Learned estimates of DFT results for materials that may not exist (not simulated directly):

Task: estimate the ML-r2SCAN result for amorphous SiO2/HfO2 with an oxide layer of 75% Ge and 25% C (remark: a learned potential made the glass; this method failed a lab check; the HfO2 is largely crystalline).
Answer: threshold voltage shift -0.186 V

Task: estimate the ML-r2SCAN result for the a-SiO2/a-HfO2 heterostructure with a ternary oxide interlayer of 75 cation% Li and 25 cation% Ra (remark: a learned potential made the glass; this method failed a lab check; the HfO2 is largely crystalline).
Answer: threshold voltage shift -1.036 V

Task: estimate the ML-r2SCAN result for the a-SiO2/a-HfO2 heterostructure with a ternary oxide interlayer of 75 cation% W and 25 cation% Ge (remark: a learned potential made the glass; this method failed a lab check; the HfO2 is largely crystalline).
Answer: threshold voltage shift -0.193 V

Task: estimate the ML-r2SCAN result for the a-SiO2/a-HfO2 heterostructure with a ternary oxide interlayer of 75 cation% Zr and 25 cation% Dy (remark: a learned potential made the glass; this method failed a lab check; the HfO2 is largely crystalline).
Answer: threshold voltage shift -0.156 V

Task: estimate the ML-r2SCAN result for amorphous SiO2/HfO2 with an oxide layer of 50% Nd and 50% Ge (remark: a learned potential made the glass; this method failed a lab check; the HfO2 is largely crystalline).
Answer: threshold voltage shift -0.319 V

Task: estimate the ML-r2SCAN result for the a-SiO2/a-HfO2 heterostructure with a ternary oxide interlayer of 75 cation% Ge and 25 cation% Ba (remark: a learned potential made the glass; this method failed a lab check; the HfO2 is largely crystalline).
Answer: threshold voltage shift -0.517 V

Q: What does ML-r2SCAN give for the a-SiO2/a-HfO2 heterostructure with a ternary oxide interlayer of 75 cation% U and 25 cation% Nb (remark: a learned potential made the glass; this method failed a lab check; the HfO2 is largely crystalline)?
A: The threshold voltage shift is -0.248 V.

Q: What does ML-r2SCAN give for the a-SiO2/a-HfO2 heterostructure with a ternary oxide interlayer of 75 cation% U and 25 cation% B (remark: a learned potential made the glass; this method failed a lab check; the HfO2 is largely crystalline)?
A: The threshold voltage shift is -0.277 V.